Machine-learning estimates, not calculations

- ZrAl₃(101)/tetragonal BaTiO₃(210): ML-predicted r2SCAN+rVV10 (remark: this method failed a lab check: work of separation) work of separation W_sep 1.87 J m-2
- OsAs₂(010)/monoclinic Al₂O₃(100): ML-predicted r2SCAN+rVV10 work of separation W_sep 0.47 J m-2
- Ga₂AsP(001) [zincblende (100)]/Ge(100): ML-predicted r2SCAN+rVV10 work of separation W_sep 1.14 J m-2
- K₂PtCl₄(201)/SrMg₂As₂(10-11): ML-predicted r2SCAN+rVV10 work of separation W_sep 0.29 J m-2